Surrogate-model predictions

{"formula": "I-4 ZnGa2Te4(100) on C2/m Ga4GeO8(001)", "xc": "ML-estimated r2SCAN+rVV10", "work of separation [J m⁻²]": 0.26}